Estimated by a model fitted to DFT

crystal  space group  case  method  remark  result
YF3  Pnma  S migration by the interstitial mechanism, orthorhombic, charge +2  surrogate r²SCAN  -  migration barrier 1.26 eV
c-diindium trioxide  -  defect pair of Mg incorporated on the In sublattice and As incorporated on the O sublattice (Mg_In–As_O)  estimated HSE  shallow levels aren't counted  (+2/0) CTL above the VBM 2.25 eV
InGaZnO4  P2/m  Fe on Ga's site next to N on O's site, an ordered alloy  ML-estimated HSE  -  binding energy (positive = bound) for Fe_Ga[0] + N_O[0] -> (Fe_Ga-N_O)[0] 0.08 eV
rock-salt magnesium monoxide  -  defect pair of Ti incorporated on the Mg sublattice and C incorporated on the Mg sublattice (Ti_Mg–C_Mg)  surrogate HSE  -  binding energy (positive = bound) for C_Mg[-1] + Ti_Mg[0] -> (C_Mg-Ti_Mg)[-1] 1.84 eV